Surrogate-model predictions

According to ML-HSE06, a defect pair of the F interstitial and a Li dopant on a C site in 4H-SiC in P63mc has an E_b for Li_C[+1] + F_i[−1] -> (Li_C–F_i)[0] (> 0 is attractive) of 2.71 eV. According to ML-predicted HSE06, a defect pair of a Zn dopant on a Si site and a P dopant on an O site in Si2N2O in Cmc21 (remark: shallow levels aren't counted) has an E(−1/−2) - E_VBM of 3.34 eV. At the ML-predicted r2SCAN level, vacancy-assisted diffusion of substitutional Mo on Si sites in fluorite-type CoSi2 in Fm-3m shows a migration barrier of 2.25 eV. According to ML-estimated HSE06, interstitial C diffusion in magnesium oxide MgO (charge state +2) has a migration barrier of 2.44 eV. At the ML-predicted HSE06 level, interstitial S diffusion in zinc telluride ZnTe (charge state -2) shows a migration barrier of 1.23 eV. At the estimated HSE06 level, Nb on Hf's site next to W on Hf's site in monoclinic HfO2 in P21/c (remark: shallow levels aren't counted) shows an E(0/−1) - E_VBM of 4.49 eV. At the estimated r2SCAN level, vacancy-assisted diffusion of substitutional Cl on Si sites in fluorite-type NiSi2 in Fm-3m shows a migration barrier of 1.55 eV. According to ML-HSE06, a defect pair of a Zr dopant on a Si site and a K dopant on a Si site in β-Si3N4 in P63/m has an E_b for K_Si[+1] + Zr_Si[0] -> (K_Si–Zr_Si)[+1] (> 0 is attractive) of 0.68 eV.